Surrogate-model predictions for real and hypothetical materials

When triclinic ZnAs₂S₄ (P1, No. 1) is calculated with ML-r2SCAN+rVV10, the elastic constant C44 is 12.0 GPa. When Sb4MgO8 (P1) is calculated with ML-r²SCAN, the elastic constant C44 is 32.1 GPa. When monoclinic KCr₂FeCoO₁₀ (Cc, No. 9) is calculated with ML-r2SCAN+U, the elastic constant C44 is 19.9 GPa. We ran ML-r²SCAN on hexagonal Au₂Ni₂Ge (P6₃/mmc, No. 194) and found that its elastic constant C44 is 21.9 GPa. We ran ML-r²SCAN on orthorhombic La₄RhCu₃ (Pmm2, No. 25) and found that its elastic constant C44 is 12.9 GPa. We ran ML-r²SCAN on monoclinic Pd₂Ni₂Ge₂C (C2/m, No. 12) and found that its elastic constant C44 is 55.3 GPa. We ran ML-r²SCAN on tetragonal MgVPu (I4/mmm, No. 139) and found that its elastic constant C44 is 37.0 GPa. We ran ML-r²SCAN on V2WCu (Ama2) and found that its elastic constant C44 is 76.8 GPa. When monoclinic HfTi₂Nb₃ (C2/m, No. 12) is calculated with ML-r²SCAN, the elastic constant C44 is 33.4 GPa. We ran ML-r²SCAN on tetragonal Sr₂Zn₃CuSi₄ (I4/mmm, No. 139) and found that its elastic constant C44 is 55.0 GPa. When tetragonal Mn₂Co₂Si₃Ge (P4̄, No. 81) is calculated with ML-r²SCAN, the elastic constant C44 is 121.2 GPa. We ran ML-r²SCAN on tetragonal Mn₇Ag₄Pt₁₅Au₁₄ (P4/mmm, No. 123) and found that its elastic constant C44 is 62.3 GPa. When Co2CaSnS4 (I-42m) is calculated with ML-r²SCAN, the elastic constant C44 is 17.2 GPa. We ran ML-r²SCAN on monoclinic CaLa₂Pd₄Ga₂ (C2/m, No. 12) and found that its elastic constant C44 is 23.2 GPa. When rhombohedral HgLa₂Rh₂ (R3̄m, No. 166) is calculated with ML-r²SCAN, the elastic constant C44 is 14.9 GPa. When triclinic SrCa₃Mg₄Te₈ (P1, No. 1) is calculated with ML-r2SCAN+rVV10, the elastic constant C44 is 18.0 GPa. When Te16H11Cl4CsO6 (P-1) is calculated with ML-r2SCAN+rVV10, the elastic constant C44 is 8.2 GPa. We ran ML-r²SCAN on CaZnAlGe2 (P3m1) and found that its elastic constant C44 is 24.5 GPa. When MgRuF6 (R-3) is calculated with ML-r2SCAN+U, the elastic constant C44 is 49.8 GPa. When tetragonal Sr₂TbPt₄Al₃ (P4̄m2, No. 115) is calculated with ML-r²SCAN, the elastic constant C44 is 28.8 GPa. We ran ML-r²SCAN on monoclinic CuAl₂O₄ (Cm, No. 8) and found that its elastic constant C44 is 79.6 GPa. We ran ML-r²SCAN on monoclinic Ba₂PdNi₃Cu₄ (C2/m, No. 12) and found that its elastic constant C44 is 32.4 GPa. When Mg6Te5S (C2/m) is calculated with ML-r2SCAN+rVV10, the elastic constant C44 is 36.6 GPa. When triclinic Ca₄Sr₃FeSi₈O₂₄ (P1, No. 1) is calculated with ML-r2SCAN+U, the elastic constant C44 is 45.2 GPa. When monoclinic Al₃AgAs₇Se₁₀ (C2, No. 5) is calculated with ML-r2SCAN+rVV10, the elastic constant C44 is 10.6 GPa. We ran ML-r²SCAN on Sc4NiIn3 (I4/mmm) and found that its elastic constant C44 is 58.1 GPa. We ran ML-r2SCAN+rVV10 on trigonal InSb₃F₁₈ (P3̄, No. 147) and found that its elastic constant C44 is 16.8 GPa. When tetragonal ZnInAs₂ (I4̄2d, No. 122) is calculated with ML-r2SCAN+rVV10, the elastic constant C44 is 18.9 GPa. When Nb2Cr4C3 (Pmma) is calculated with ML-r²SCAN, the elastic constant C44 is 131.9 GPa. We ran ML-r²SCAN on orthorhombic CsLiCdV₂O₇ (Pmc2₁, No. 26) and found that its elastic constant C44 is 15.8 GPa. We ran ML-r²SCAN on hexagonal Ca₃SnGe₂ (P6/mmm, No. 191) and found that its elastic constant C44 is 26.9 GPa. We ran ML-r²SCAN on rhombohedral Sr₂CaZn₇Cl₂₄ (R3̄m, No. 166) and found that its elastic constant C44 is 7.0 GPa.